Estimates for ideal, clean interfaces

estimated r²SCAN+rVV10 predicts that rock salt-structured BaO(110) covered by Pb(111) (remark: this method failed a lab check: a work of adhesion's change between two substrates) has an ideal work of separation of 0.8 J m-2.